InSiTe3 (2L); ML-r²SCAN+rVV10 (remark: this method failed a lab check); work of separation: 0.260 J/m²
CoSn2(110) on top of BaSnF6(11-20); ML-r²SCAN+rVV10 (remark: this method failed a lab check); work of separation: 0.30 J/m²
FrRb2Ga9 (001) surface (space group I-4m2), from the bulk band edges; ML-DFT-HSE06; ionization energy: 2.68 eV
VTe2–1L MoSSe (Se side down) interface; ML-r²SCAN+rVV10 with HSE06 band edges (remark: this method failed a lab check); electron barrier: 1.19 eV
Ta (space group Fm-3m), dilute Si dopant; ML-DFT-r2SCAN; heat of solution from its element: -0.69 eV
Zr2Nb2C3 (space group C2/m), (31-1) surface; an ML model of the study of adsorption in HSE06+D4 (starting from r²SCAN's structures); adsorption energy of CO by HSE06+D4: -3.06 eV
CoMnTe4 (space group P3m1); ML-DFT-r2SCAN; bulk modulus: 32.8 GPa
CaMgSiO4 (space group Pnma), Mg-on-Ca antisite (Mg_Ca); ML-r²SCAN with HSE06 band edges (remark: further charges may be stable); transition level above valence band (+1/0): 0.96 eV
In0.5Ga0.5As0.3125P0.6875–Mg0.8125Cd0.1875S heterointerface, (001) orientation, at the in-plane lattice constant of GaAs; ML-HSE06 with spin–orbit coupling (remark: this method failed a lab check); electron barrier from the first layer into the second: 0.33 eV
CaPb2O3 (space group Immm); ML-DFT-HSE06; estimated band gap: 2.20 eV
Li6Ho(BO3)3 (space group P2_1/c), Be-on-B substitution (Be_B), at the chemical potential limit most favorable to the defect; ML-r²SCAN with HSE06 band edges (remark: further charges may be stable); formation energy with Fermi level in mid gap: 0.15 eV
Ni3Cr/amorphous ZrO2 gate stack, with 2 O/nm² at the interface; ML-DFT-r2SCAN (remark: a learned potential made the glass); unrelaxed work of separation: 2.58 J/m²